Learned estimates of DFT results (not first-principles results).

Calculations on KBiHSe3 (C2/m, No. 12) with ML-r2SCAN+SOC yield a valence-band spin splitting of 0.00 meV.
Calculations on NbAg (P4/nmm) with ML-DFT-r2SCAN yield a phonon free energy at 600 K of -182 meV atom⁻¹.
Calculations on Sr2AgSb (Fm-3m) with ML-r2SCAN+rVV10 and r2SCAN yield a polaron mass for holes of 0.122 m0.
With ML-r2SCAN+U, we obtain for KCrNb2O7 (P2/c, No. 13) a mass density of 4.60 g/cc.
Calculations on ZnMgMnTe3 (Cmcm, No. 63) with ML-DFT-r2SCAN yield a fractional change in magnetic moment per fractional change in volume of 0.11.
With ML-r2SCAN+rVV10, we obtain for Mn6RaBr8 (Fm-3m, No. 225) an n-type DOS effective mass of 0.95 m0.
Calculations on Ho24RuSb7S48 (P1) with ML-r2SCAN+rVV10 (remark: 4f moments left out) yield a largest site-resolved magnetic moment of 0.73 Bohr magnetons.
With ML-r2SCAN+U, we obtain for CaMnP2O7 (P2_1/c, No. 14) a hole DOS effective mass of 17.5 m0.
Calculations on AmFe2Te2 (I4/mmm, No. 139) with ML-DFT-r2SCAN yield a C11 of 88 GPa.
With ML-DFT-r2SCAN, we obtain for MgC2Ge (Pnma, No. 62) an interband part of Im ε(ω) at a photon energy of 0.75 eV of 13.5.
Calculations on CsYVI3Br3 (Pm, No. 6) with ML-r2SCAN+U+rVV10 shifted to the HSE06 gap yield a predicted absorption onset relative to the band gap of 0.140 eV.
With ML-DFT-r2SCAN, we obtain for Y3IrZn3SnPt (P-6, No. 174) a width of the hyperbolic region of 0.000 eV.